monolayer GeS on Cd(0001) | ML-r2SCAN+rVV10 | unrelaxed interfacial cleavage energy 0.50 J/m²
monolayer WSe2 on TiSe2 | ML-r2SCAN+rVV10 | unrelaxed interfacial cleavage energy 0.29 J/m²